## BaMgAu$_2$Pb in Imm2, #44
ML-r²SCAN results
cohesive energy: 3.27 eV/atom

## BaSb2O4 in C2/m
ML-r2SCAN+rVV10 results
estimated least direct gap: 3.44 eV

## Sr$_5$Ca$_6$In$_6$GeAs$_{14}$ in C2/m, #12, T = 300 K
ML-r2SCAN+rVV10 results
lattice thermal conductivity (c): 1.06 W/(m K)

## Ba2MgP2 in Cmc21
ML-r2SCAN+rVV10 results
vibrational free energy (100 K): 25.2 meV/atom